Estimated by a model fitted to DFT

4H-SiC [P63mc], nearest-neighbour configuration of an extra Mn atom between lattice sites and one O atom in place of a host C atom | ML-estimated HSE06 (remark: shallow levels aren't counted) | ε(+2/+1) referenced to the valence band edge: 1.11 eV
monoclinic HfO2 [P21/c], fluorine interstitial beside cadmium substituting for hafnium | ML-estimated HSE06 (remark: shallow levels aren't counted) | transition level above valence band (0/-1): 0.88 eV
α-Al2O3, W on Al's site next to Zr on Al's site | estimated HSE06 (remark: shallow levels aren't counted) | -2/-3 level, VBM-referenced: 7.67 eV
α-quartz SiO2 [P3221], Be_Si-N_i complex | ML-estimated HSE06 (remark: shallow levels aren't counted) | E(+2/+1) − E_VBM: 0.49 eV
wurtzite AlN [P63mc], Fe interstitial adjacent to Cl on the N sublattice | surrogate HSE06 (remark: shallow levels aren't counted) | +1/0 charge-state transition energy above the VBM: 4.69 eV